Output of a DFT surrogate for possibly hypothetical materials.

ML-r²SCAN+D4 predicts that the hafnium titanium bismuth telluride Hf₂Ti₂BiTe₅ (space group Cm) has a modulus of elasticity in shear of 35.7 GPa.